Surrogate-model predictions

LaSn$_3$(111) (Pm$\bar{3}$m) with a TaS$_2$(0001) (P6$_3$/mmc) overlayer / estimated r²SCAN+rVV10 / work of separation: 1.3 J m-2
ScAuSn(100) (F$\bar{4}$3m) with a NbO(100) (Pm$\bar{3}$m) overlayer / estimated r²SCAN+rVV10 (remark: this method failed a lab check: work of separation) / work of separation: 2.3 J m-2
YSi$_2$(10$\bar{1}$0) (P6/mmm) with a Cr$_5$B$_3$(112) (I4/mcm) overlayer / estimated r²SCAN+rVV10 / work of separation: 3.7 J m-2
YZn(110) (Pm$\bar{3}$m) with a NbRu(111) (P4/mmm) overlayer / estimated r²SCAN+rVV10 / work of separation: 3.6 J m-2
BaNbO$_3$(100) (Pm$\bar{3}$m) with a HfN(100) (Fm$\bar{3}$m) overlayer / estimated r²SCAN+rVV10 / work of separation: 1.8 J m-2
6H SiC(0001)B with a Pb(111) (Fm$\bar{3}$m) overlayer / estimated r²SCAN+rVV10 (remark: this method failed a lab check: work of separation) / work of separation: 2 J m-2
TaN(10$\bar{1}$0) (P$\bar{6}$m2) with a Pd(110) (Fm$\bar{3}$m) overlayer / estimated r²SCAN+rVV10 / work of separation: 2.7 J m-2
NbGa$_3$(112) (I4/mmm) with a Mo$_2$B(101) (I4/mcm) overlayer / estimated r²SCAN+rVV10 / work of separation: 3.8 J m-2
Ti$_3$AlC(111) (Pm$\bar{3}$m) with a Rh(100) (Fm$\bar{3}$m) overlayer / estimated r²SCAN+rVV10 / work of separation: 6.1 J m-2
Rb$_2$SnCl$_6$(111) (Fm$\bar{3}$m) with a Cu(110) (Fm$\bar{3}$m) overlayer / estimated r²SCAN+rVV10 (remark: this method failed a lab check: work of separation) / work of separation: 1 J m-2
P21/c As2Se3(010) on Pm-3m Mg3NF3(100) / estimated r²SCAN+rVV10 / work of separation: 0.3 J m-2
MgPd(100) (Pm$\bar{3}$m) with a La(0001) (P6$_3$/mmc) overlayer / estimated r²SCAN+rVV10 / work of separation: 3.2 J m-2
BaMg$_2$Sb$_2$(10$\bar{1}$1) (P$\bar{3}$m1) with a Pd$_4$Se(110) (P$\bar{4}$2$_1$c) overlayer / estimated r²SCAN+rVV10 (remark: this method failed a lab check: work of separation) / work of separation: 2.1 J m-2
YSi$_2$(001) (I4$_1$/amd) with a Gd$_2$BiO$_2$(001) (I4/mmm) overlayer / estimated r²SCAN+rVV10 / work of separation: 2.3 J m-2
C2/m Nb2Se(001) on P213 PdGa(100) / estimated r²SCAN+rVV10 / work of separation: 1.4 J m-2
SrTiN$_2$(001) (P4/nmm) with a ZnS(110) (F$\bar{4}$3m) overlayer / estimated r²SCAN+rVV10 / work of separation: 0.6 J m-2
YNiBi(100) (F$\bar{4}$3m) with a BaZrO$_3$(100) (Pm$\bar{3}$m) overlayer / estimated r²SCAN+rVV10 / work of separation: 1.5 J m-2
MgO$_2$H$_2$(0001) (P$\bar{3}$m1) with a Hf$_3$Ge(110) (P4$_2$/n) overlayer / estimated r²SCAN+rVV10 (remark: this method failed a lab check: work of separation) / work of separation: 1 J m-2
AgCl(100) (Fm$\bar{3}$m) with a Mo$_3$B$_2$(100) (P4/mbm) overlayer / estimated r²SCAN+rVV10 (remark: this method failed a lab check: work of separation) / work of separation: 2.4 J m-2
film of Bi(01-12) on BaNiO3(10-10) / estimated r²SCAN+rVV10 (remark: this method failed a lab check: work of separation) / work of separation: 0.4 J m-2
YMg(110) (Pm$\bar{3}$m) with a NiB(111) (Cmcm) overlayer / estimated r²SCAN+rVV10 / work of separation: 3 J m-2
Hf$_2$Te(001) (C2/m) with a ScS(100) (Fm$\bar{3}$m) overlayer / estimated r²SCAN+rVV10 / work of separation: 1.1 J m-2
CaAgAs(0001) (P$\bar{6}$2m) with an InN(0001)A (P6$_3$mc) overlayer / estimated r²SCAN+rVV10 / work of separation: 1.8 J m-2
AlPO$_4$(10$\bar{1}$0) (P3$_1$21) with a MoS$_2$(0001) (P6$_3$/mmc) overlayer / estimated r²SCAN+rVV10 / work of separation: 0.2 J m-2